About these data: all values are estimated by a machine-learned model of the named method and are neither calculated nor measured. Some random noise has been added.

Estimated neutral binding energy (referenced to the two isolated neutral defects, positive if pairing is favoured) for the Mn_i defect adjacent to Y on a host lattice site in Ge (ML-predicted HSE06): about 2.0 eV.
What does ML-predicted HSE06 give for the defect-pair binding energy (all species neutral, positive for attraction) of a single Ag interstitial next to vanadium at an interstitial site in Si (Fd-3m)? about 0.4 eV.
The ML-predicted HSE06 functional places the interstitial trapping energy for Co at an interstitial site trapped by a dopant-vacancy complex of composition Sn3V in Si (remark: all defects neutral) at 2.0 eV.
As for substitutional Ta adjacent to Ga on a host lattice site in Ge (Fd-3m), the binding energy (energy released when two neutral defects form a neutral pair) with ML-predicted HSE06 comes out at about 0.27 eV.
Entry for SiGe (F-43m) with In on the Si sublattice sitting right next to substitutional N on the Si site: ML-predicted HSE06 pair binding strength (energy by which the neutral pair lies below its separate neutral constituents) = about 1.49 eV.
The entry for the B_Si substitutional defect with Nb at a site normally held by Si as its nearest neighbour in SiGe, ordered as zinc blende (the real alloy is random) records the ML-predicted HSE06 defect binding energy (pair and separate parts all uncharged, positive means bound) as 1.5 eV.
The ML-predicted HSE06 value of the defect-defect binding energy for the Mg-on-Ge substitution paired with the Te-on-Ge substitution at nearest-neighbour distance in Ge (remark: all defects neutral) is 2.6 eV.
Density functional theory with ML-predicted HSE06 puts the pair binding strength (energy by which the neutral pair lies below its separate neutral constituents) for the Sc_i defect in the first coordination shell of Hf substituting for Ge in SiGe, ordered as zinc blende (the real alloy is random) at 1.6 eV.
Question: For the Ni interstitial and Sb substituting for Ge on neighbouring sites in SiGe (F-43m), what is the pair dissociation energy (energy needed to split the neutral pair into isolated neutral defects) in ML-predicted HSE06? Answer: 0.6 eV.
At the ML-predicted HSE06 level, the binding energy (neutral pair relative to its separate neutral parts, positive if bound) for Te occupying one Ge site immediately neighbouring the Zr_i defect in germanium is 0.9 eV.
[ML-predicted HSE06] The binding energy (energy released when two neutral defects form a neutral pair) for a pair of adjacent defects in SiGe, ordered as zinc blende (the real alloy is random) comprising Cu on the Ge sublattice and Mn on the Ge sublattice is 0.1 eV.
Based on ML-predicted HSE06, the interstitial binding energy (relative to the existing neutral cluster and a distant neutral interstitial, positive if bound) for the vacancy-dopant cluster Bi2V in germanium after capturing interstitial H is estimated at 2.00 eV.
The ML-predicted HSE06 result for the pair binding energy (energy of the isolated neutral defects minus that of the neutral pair) of the first-neighbour pair formed by the Au interstitial and Zr at an interstitial site in SiGe is 1.6 eV.
In ML-predicted HSE06, the defect-pair binding energy associated with Au at an interstitial site and Ag at an interstitial site on neighbouring sites in Si (Fd-3m) (remark: all defects neutral) is 1.3 eV.
Modelling SiGe with Cu occupying one Ge site sitting right next to Be occupying one Si site (remark: all defects neutral) with ML-predicted HSE06, one finds that the binding energy is about 0.83 eV.
The short answer is that the ML-predicted HSE06 pair dissociation energy (energy needed to split the neutral pair into isolated neutral defects) for a defect pair in SiGe, ordered as zinc blende (the real alloy is random) with the Al interstitial next to a single Li interstitial is 0.8 eV.
In the case of interstitial Sc adjacent to Bi on the Si sublattice in SiGe, ordered as zinc blende (the real alloy is random), the binding energy (cost of moving the two defects far apart, all species neutral) from ML-predicted HSE06 is about 0.15 eV.
In this work, the association energy (energy released on pairing, with all species neutral) for substitutional P and substitutional Sr in adjacent positions in the silicon lattice at the ML-predicted HSE06 level is about 2.09 eV.
